Surrogate-model predictions

{"compound": "garnet Y3Al5O12", "system": "interstitially diffusing Zr [+2]", "method": "ML-HSE06", "rate-limiting migration barrier [eV]": 1.34}